{"compound": "Mn₃SiSe₅", "space_group": "Pmn2₁", "method": "ML-HSE06", "estimated band gap [eV]": 2.06}